Machine-learning estimates (not first-principles results):

| formula | method | remark | ideal work of separation [J m-2] |
|---|---|---|---|
| bilayer NbCrSe5 | ML-r²SCAN+rVV10 | this method failed a lab check | 0.411 |
| bilayer SiP | ML-r²SCAN+rVV10 | this method failed a lab check | 0.255 |
| bilayer NbNiTi5 | ML-r²SCAN+rVV10 | this method failed a lab check | 0.379 |
| bilayer TaTe2 | ML-r²SCAN+rVV10 | this method failed a lab check | 0.413 |
| bilayer Li2BrF(H2O) | ML-r²SCAN+rVV10 | this method failed a lab check | 0.468 |
| bilayer Ca2CuO2Cl2 | ML-r²SCAN+rVV10 | this method failed a lab check | 0.308 |
| bilayer AlSe2 | ML-r²SCAN+rVV10 | this method failed a lab check | 0.286 |
| bilayer HfS<sub>2</sub>Cl<sub>2</sub> | ML-r²SCAN+rVV10 | this method failed a lab check | 0.225 |
| bilayer TaOsS<sub>4</sub> | ML-r²SCAN+rVV10 | this method failed a lab check | 0.362 |
| bilayer CrCuP<sub>2</sub>Se<sub>6</sub> | ML-r²SCAN+rVV10 | this method failed a lab check | 0.274 |
| bilayer NbI<sub>2</sub>Te<sub>2</sub> | ML-r²SCAN+rVV10 | this method failed a lab check | 0.250 |
| bilayer NiSeO<sub>3</sub> | ML-r²SCAN+rVV10 | this method failed a lab check | 0.344 |
| bilayer Pd<sub>2</sub>SbO<sub>2</sub> | ML-r²SCAN+rVV10 | this method failed a lab check | 0.533 |
| bilayer MoCu2S4 | ML-r²SCAN+rVV10 | this method failed a lab check | 0.282 |
| bilayer AcCuAs<sub>2</sub>S<sub>6</sub> | ML-r²SCAN+rVV10 | this method failed a lab check | 0.300 |
| bilayer GeBi<sub>2</sub>Se<sub>4</sub> | ML-r²SCAN+rVV10 | this method failed a lab check | 0.302 |
| bilayer TaAgP<sub>2</sub>O<sub>6</sub> | ML-r²SCAN+rVV10 | this method failed a lab check | 0.335 |
| bilayer BiSbS<sub>3</sub> | ML-r²SCAN+rVV10 | this method failed a lab check | 0.276 |
| bilayer NaSiPO3F(OH) | ML-r²SCAN+rVV10 | this method failed a lab check | 0.385 |
| bilayer Ta<sub>2</sub>PtS<sub>7</sub> | ML-r²SCAN+rVV10 | this method failed a lab check | 0.319 |
| bilayer PtV | ML-r²SCAN+rVV10 | this method failed a lab check | 0.430 |
| bilayer CuF(OH) | ML-r²SCAN+rVV10 | this method failed a lab check | 0.862 |
| bilayer CaGa2Se4 | ML-r²SCAN+rVV10 | this method failed a lab check | 0.260 |
| bilayer GeF<sub>4</sub> | ML-r²SCAN+rVV10 | this method failed a lab check | 0.318 |
| bilayer CdCl<sub>2</sub> | ML-r²SCAN+rVV10 | this method failed a lab check | 0.181 |
| bilayer NaClO<sub>2</sub> | ML-r²SCAN+rVV10 | this method failed a lab check | 0.288 |
| bilayer TaOBr<sub>2</sub> | ML-r²SCAN+rVV10 | this method failed a lab check | 0.234 |
| bilayer WO<sub>3</sub> | ML-r²SCAN+rVV10 | this method failed a lab check | 0.423 |
| bilayer BaBr<sub>2</sub> | ML-r²SCAN+rVV10 | this method failed a lab check | 0.264 |
| bilayer Li<sub>2</sub>Pt(OH)<sub>6</sub> | ML-r²SCAN+rVV10 | this method failed a lab check | 0.720 |
| bilayer ReSSe | ML-r²SCAN+rVV10 | this method failed a lab check | 0.340 |
| bilayer TaMn<sub>2</sub>S<sub>3</sub> | ML-r²SCAN+rVV10 | this method failed a lab check | 0.343 |